* amorphous SiO2/HfO2 interface modified by an oxide layer of 75 at.% Sn and 25 at.% La on a cation basis: ML-r2SCAN meta-GGA (remark: a learned potential made the glass; this method failed a lab check; the HfO2 is largely crystalline) ΔV_T -0.20 V
* amorphous SiO2/HfO2 interface modified by an oxide layer of 50 at.% Lu and 50 at.% Ga on a cation basis: ML-r2SCAN meta-GGA (remark: a learned potential made the glass; this method failed a lab check; the HfO2 is largely crystalline) ΔV_T -0.08 V
* amorphous SiO2/HfO2 interface modified by an oxide layer of 75 at.% Sc and 25 at.% Nd on a cation basis: ML-r2SCAN meta-GGA (remark: a learned potential made the glass; this method failed a lab check; the HfO2 is largely crystalline) ΔV_T -0.26 V
* amorphous SiO2/HfO2 interface modified by an oxide layer of 75 at.% Eu and 25 at.% La on a cation basis: ML-r2SCAN meta-GGA (remark: a learned potential made the glass; this method failed a lab check; the HfO2 is largely crystalline) ΔV_T -0.46 V
* amorphous SiO2/HfO2 interface modified by an oxide layer of 75 at.% Sn and 25 at.% Tc on a cation basis: ML-r2SCAN meta-GGA (remark: a learned potential made the glass; this method failed a lab check; the HfO2 is largely crystalline) ΔV_T -0.07 V
* amorphous SiO2/HfO2 interface modified by an oxide layer of 75 at.% Sn and 25 at.% Eu on a cation basis: ML-r2SCAN meta-GGA (remark: a learned potential made the glass; this method failed a lab check; the HfO2 is largely crystalline) ΔV_T -0.12 V
* a-SiO2/(Ga,Sc)O_x/a-HfO2 (interlayer with Ga:Sc = 50:50 and 3.6×10¹⁴ cations cm⁻²): ML-r2SCAN meta-GGA (remark: a learned potential made the glass; this method failed a lab check; the HfO2 is largely crystalline) ΔV_T -0.03 V
* amorphous SiO2/HfO2 with an oxide layer of 50% Gd and 50% Sc, at 3.6×10¹⁴ cations/cm²: ML-r2SCAN meta-GGA (remark: a learned potential made the glass; this method failed a lab check; the HfO2 is largely crystalline) ΔV_T -0.30 V
* amorphous SiO2/HfO2 interface modified by an oxide layer of 75 at.% Dy and 25 at.% Tc on a cation basis: ML-r2SCAN meta-GGA (remark: a learned potential made the glass; this method failed a lab check; the HfO2 is largely crystalline) ΔV_T -0.33 V
* amorphous SiO2/HfO2 interface modified by an oxide layer of 75 at.% Lu and 25 at.% U on a cation basis: ML-r2SCAN meta-GGA (remark: a learned potential made the glass; this method failed a lab check; the HfO2 is largely crystalline) ΔV_T -0.14 V
* amorphous SiO2/HfO2 with an oxide layer of 75% Be and 25% Sr: ML-r2SCAN meta-GGA (remark: a learned potential made the glass; this method failed a lab check; the HfO2 is largely crystalline) ΔV_T -0.31 V
* amorphous SiO2/HfO2 interface modified by an oxide layer of 75 at.% Ga and 25 at.% Nb on a cation basis: ML-r2SCAN meta-GGA (remark: a learned potential made the glass; this method failed a lab check; the HfO2 is largely crystalline) ΔV_T 0.09 V
* amorphous SiO2/HfO2 with an oxide layer of 50% Lu and 50% Pa: ML-r2SCAN meta-GGA (remark: a learned potential made the glass; this method failed a lab check; the HfO2 is largely crystalline) ΔV_T -0.09 V
* amorphous SiO2/HfO2 interface modified by an oxide layer of 75 at.% Tm and 25 at.% Ga on a cation basis: ML-r2SCAN meta-GGA (remark: a learned potential made the glass; this method failed a lab check; the HfO2 is largely crystalline) ΔV_T -0.18 V
* amorphous SiO2/HfO2 interface modified by an oxide layer of 75 at.% Tl and 25 at.% Dy on a cation basis: ML-r2SCAN meta-GGA (remark: a learned potential made the glass; this method failed a lab check; the HfO2 is largely crystalline) ΔV_T -1.00 V
* amorphous SiO2/HfO2 interface modified by an oxide layer of 75 at.% C and 25 at.% W on a cation basis: ML-r2SCAN meta-GGA (remark: a learned potential made the glass; this method failed a lab check; the HfO2 is largely crystalline) ΔV_T -0.45 V